## TiGa3 on In2AsP(001)
ML-r2SCAN with HSE06 band edges results
remark: this method failed a lab check
electron barrier: -0.06 eV

## YIr on c-BN(110)
ML-r2SCAN with HSE06 band edges results
remark: this method failed a lab check
electron barrier: 2.56 eV

## Y2In/GaN(0001)
ML-r2SCAN with HSE06 band edges results
remark: this method failed a lab check
electron barrier: 0.88 eV

## W/β-Ga2O3(-201)
ML-r2SCAN with HSE06 band edges results
remark: this method failed a lab check
electron barrier: -0.01 eV

## BaSi6 on Si(111), with segregated H
ML-r2SCAN with HSE06 band edges results
remark: this method failed a lab check
electron barrier: 0.63 eV

## ScCu on Ge(111)
ML-r2SCAN with HSE06 band edges results
remark: this method failed a lab check
electron barrier: 0.29 eV

## Pt2Ge on AlN(10-10)
ML-r2SCAN with HSE06 band edges results
remark: this method failed a lab check
electron barrier: 2.89 eV

## LaC2/ZnTe(001)
ML-r2SCAN with HSE06 band edges results
remark: this method failed a lab check
electron barrier: 0.53 eV